Ca4Al6O13 (100)/SiO2 (101) [I-42d] / ML-r²SCAN+rVV10 (remark: this method failed a lab check) / work of separation per unit area 2.3 J/m^2
Fm-3m PbF2(110) on Pbca HfO2(010) / ML-r²SCAN+rVV10 (remark: this method failed a lab check) / work of separation per unit area 1.5 J/m^2